{"formula": "amorphous Nb₀.₂₈As₀.₂₃Se₀.₄₉", "xc": "ML-r2SCAN+rVV10", "remark": "a learned potential made the glass", "density [g/cm³]": 5.1}
{"formula": "GaPO₄(0001) (P3₁21) with a Mo₃Te₄(101̄1) (R3̄) overlayer", "xc": "ML-r2SCAN+rVV10", "remark": "this method failed a lab check", "work of separation [J/m²]": 0.9}